Machine-learning estimates, not calculations

formula & theory & remark & interfacial work of separation [J m⁻²] \\
\hline
I41/amd Sn(101) on P4/nmm LaOF(100) & ML-predicted r2SCAN+rVV10 & this method failed a lab check: work of separation & 0.66 \\
WSi₂ (001) (I4/mmm)/Ba₄Sb₂O (001) (I4/mmm) interface & ML-predicted r2SCAN+rVV10 & this method failed a lab check: work of separation & 1.12 \\
ZrN (100) (Fm3̄m)/Cs₂PtC₂ (112̄0) (P3̄m1) interface & ML-predicted r2SCAN+rVV10 & this method failed a lab check: work of separation & 1 \\
P4/mmm BaNb7O9(001) on Pm-3m VRh3(100) & ML-predicted r2SCAN+rVV10 & - & 2.07 \\
Fm-3m YH2(111) on Pa-3 PdSb2(110) & ML-predicted r2SCAN+rVV10 & - & 1.64 \\
LaRh (010) (Cmcm)/LiPb (101̄1) (R3̄m) interface & ML-predicted r2SCAN+rVV10 & - & 1.44 \\
Hf₂S (0001) (P6₃/mmc)/AlNbO₄ (110) (C2/m) interface & ML-predicted r2SCAN+rVV10 & this method failed a lab check: work of separation & 2.56 \\
MoTe₂ (001) (P2₁/m)/ZnWO₄ (111) (P2/c) interface & ML-predicted r2SCAN+rVV10 & this method failed a lab check: work of separation & 0.32 \\
Pm-3m HoRh(100) on Cmcm Pd3S(111) & ML-predicted r2SCAN+rVV10 & - & 3.5 \\
P63/mmc Hf(0001) on P63/mmc AuSn(0001) & ML-predicted r2SCAN+rVV10 & - & 3.36 \\
ZrTe (101̄0) (P6̄m2)/ZrB₁₂ (100) (Fm3̄m) interface & ML-predicted r2SCAN+rVV10 & - & 0.86 \\
P63/mmc NiSb(10-10) on Fm-3m Ar(110) & ML-predicted r2SCAN+rVV10 & this method failed a lab check: work of separation & 0.12 \\
NaCl (100) (Fm3̄m)/Ag₂ZnSiO₄ (010) (Pc) interface & ML-predicted r2SCAN+rVV10 & - & 0.56 \\
NaF (100) (Fm3̄m)/CuRhO₂ (101̄4) (R3̄m) interface & ML-predicted r2SCAN+rVV10 & - & 0.34 \\
P63/mmc Ti2GaN(0001) on Fm-3m Ba2MgWO6(111) & ML-predicted r2SCAN+rVV10 & this method failed a lab check: work of separation & 1.91 \\
TaC (100) (Fm3̄m)/LaSn₃ (110) (Pm3̄m) interface & ML-predicted r2SCAN+rVV10 & - & 1.27 \\